README: all listed values are machine-learned estimates of what the stated method would give and should not be cited as calculations or measurements. Some random noise has been added.

In this work, the relaxed separation work for an interface holding P impurities at 1.2e15 cm⁻² between Au(111) and MgWO4(010) (wolframite structure) (remark: this method failed a lab check: a work of adhesion's change between two substrates) at the estimated r2SCAN+rVV10 level is about 0.4 J/m².
Turning to the Sn(100)/WSi2(001) (molybdenum disilicide structure) stack with an amount of O equivalent to 2/3 ML between the layers (remark: this method has passed no lab check, and failed one on pairs that react), the estimated r2SCAN+rVV10 relaxed separation work (lower of the values for leaving the impurity on the film or on the substrate) amounts to 1.4 J/m².
Result for Pd(111) in contact with Si2N2O(110) (sinoite structure) across an interface containing Ti at an areal density of 11.9 nm^-2 (remark: not checked against measurements), estimated r2SCAN level, film-substrate work of separation (including relaxation, with the impurity remaining on the surface where it is more stable): 2.3 J/m².
Here the segregation energy per atom (most stable interface position minus a position inside the semiconductor) for the Mo interstitial at the buried interface of BaSi-covered Si(001) (remark: an idealized interface) is given by estimated r2SCAN as -0.9 eV.
The estimated r2SCAN prediction for the interfacial segregation energy (energy at the preferred interface site, taking the semiconductor interior as zero) of TaNi2 on Si(111) with the Zr_i defect at the interface (remark: an idealized interface) is -1.60 eV.
Applied to an extra vanadium atom between lattice sites trapped by a vacant site bordered by three Ga in substitutional positions in α-germanium (remark: all defects neutral), estimated HSE06 gives the stepwise interstitial binding energy as 2.3 eV.
Within the estimated HSE06 approximation, the binding energy for neutral pair from neutral constituents (> 0 is attractive) for the Ga$_{\mathrm{Ge}}$–Sb$_{\mathrm{Ge}}$ complex in tetragonal GeO$_{2}$ takes the value 3.63 eV.
For RuAl(110) on TaB(111) (CrB structure) with an amount of H equivalent to 0.44 ML where the two meet (remark: not checked against measurements), the relaxed separation work (lower of the values for leaving the impurity on the film or on the substrate) at the estimated r2SCAN level of theory is 2.9 J/m².
The estimated HSE06 result for the binding energy (positive if they attract) (between neutral defects) of the B_i-H_i associate in 2H-tungsten disulfide (P63/mmc) is 1.39 eV.
We report the estimated HSE06 binding energy (neutral defects, positive means attraction) for the F–La complex (F_Ge–La_Ge) in α-germanium as 3.5 eV.
Applied to a Bi-for-Zn substitution complexed with Hf in an interstitial position in wurtzite ZnO, estimated HSE06 gives the binding energy (positive if they attract) (between neutral defects) as about 0.7 eV.
In the case of a film of Sn(100) on Ta2O5(100) (B-type pentoxide structure) with 12.2 atoms of S per square nanometre at the interface (remark: not checked against measurements), the relaxed separation work (lower of the values for leaving the impurity on the film or on the substrate) from estimated r2SCAN is 0.12 J/m².
In estimated r2SCAN, the relaxed work of separation (impurity left on the energetically preferred surface) associated with ZnGa2O4(001) (spinel structure) coated with Ir(111), with 2.9e14 atoms/cm² of S at the boundary (remark: not checked against measurements) is 0.3 J/m².
